Ba3Lu2O5S (R-3) by ML-r²SCAN => estimated volume deformation potential of the minimum direct band gap -1.3 eV
HgF2·H2O (P21/c) by ML-r²SCAN+rVV10 => estimated volume deformation potential of the minimum direct band gap 0.3 eV
Y16TeSe7O16 (C2) by ML-r²SCAN => estimated volume deformation potential of the minimum direct band gap -0.6 eV
Ni2As2O7 (C2/m) by ML-r²SCAN => estimated volume deformation potential of the minimum direct band gap -3.6 eV
Ba3SbN (P6_3/mmc) by ML-r²SCAN+rVV10 => estimated volume deformation potential of the minimum direct band gap 2.2 eV
Zn2InGa3Se2S6 (P1) by ML-r²SCAN+rVV10 => estimated volume deformation potential of the minimum direct band gap -3.0 eV
Ca3C3F2 (Cmcm) by ML-r²SCAN => estimated volume deformation potential of the minimum direct band gap -0.2 eV
La2CuGaO6 (R-3) by ML-r²SCAN => estimated volume deformation potential of the minimum direct band gap -1.6 eV
Ca9Ta3WN13 (P2_1) by ML-r²SCAN => estimated volume deformation potential of the minimum direct band gap -0.4 eV
CaV2F12 (P-1) by ML-r²SCAN+U+rVV10 => estimated volume deformation potential of the minimum direct band gap 0.3 eV
HP-rubidium triborate by ML-r²SCAN => estimated volume deformation potential of the minimum direct band gap -7.7 eV
SrY2Se4 (I-42d) by ML-r²SCAN+rVV10 => estimated volume deformation potential of the minimum direct band gap 1.5 eV
Sr2AlPO6 (Fm-3m) by ML-r²SCAN => estimated volume deformation potential of the minimum direct band gap -10.3 eV
Ga2ScCrO6 (R3) by ML-r²SCAN+U => estimated volume deformation potential of the minimum direct band gap -2.4 eV
C12H14CoF2As2O8 (C2/m) by ML-r²SCAN+rVV10 => estimated volume deformation potential of the minimum direct band gap 0.6 eV
V2(BF4)F6 (P1) by ML-r²SCAN+U => estimated volume deformation potential of the minimum direct band gap 0.2 eV
Sr6Bi2Mg2Te5 (R-3m) by ML-r²SCAN+rVV10 => estimated volume deformation potential of the minimum direct band gap 1.4 eV
AgCO2N5 (P2_1/c) by ML-r²SCAN => estimated volume deformation potential of the minimum direct band gap 1.6 eV
CaCo(AsO4)2 (P-1) by ML-r²SCAN+U => estimated volume deformation potential of the minimum direct band gap 0.2 eV
Ni2CrTa2O8 (P-1) by ML-r²SCAN+U => estimated volume deformation potential of the minimum direct band gap 5.4 eV
BCrVO6 (P4_2nm) by ML-r²SCAN+U => estimated volume deformation potential of the minimum direct band gap -1.3 eV
pyrochlore samarium zirconate by ML-r²SCAN (remark: 4f levels left out) => estimated volume deformation potential of the minimum direct band gap 1.7 eV
CaSbO4 (I4_1/amd) by ML-r²SCAN => estimated volume deformation potential of the minimum direct band gap -0.2 eV
La2Te4O11 (C2/c) by ML-r²SCAN => estimated volume deformation potential of the minimum direct band gap 1.4 eV
BaMg2Al2N4 (Cm) by ML-r²SCAN => estimated volume deformation potential of the minimum direct band gap -0.8 eV
CaMn2Ge4O12 (P1) by ML-r²SCAN+U => estimated volume deformation potential of the minimum direct band gap -0.5 eV
Na2La3InCu2Se4S4 (Cmcm) by ML-r²SCAN+rVV10 => estimated volume deformation potential of the minimum direct band gap -2.2 eV
InMo4O8 (R3m) by ML-r²SCAN => estimated volume deformation potential of the minimum direct band gap 0.8 eV
Sr3VAs3O (Pnma) by ML-r²SCAN+rVV10 => estimated volume deformation potential of the minimum direct band gap 0.6 eV
BaSr7Te2O14 (P42nm) by ML-r²SCAN => estimated volume deformation potential of the minimum direct band gap -4.8 eV
BaCa2Cl8 (C2/m) by ML-r²SCAN => estimated volume deformation potential of the minimum direct band gap 0.7 eV
AlTa3N6 (R3) by ML-r²SCAN => estimated volume deformation potential of the minimum direct band gap -0.1 eV